# Values estimated by a neural network for materials that may not exist (not simulated directly)

Ba2Pt2Si (space group C2/c), neutral Ba vacancy, Ba-rich by ML-r²SCAN → ΔE_f 1.62 eV
Fe7CoN2 (space group Fm-3m), V_N⁰, N-rich conditions by ML-r²SCAN → ΔE_f 0.67 eV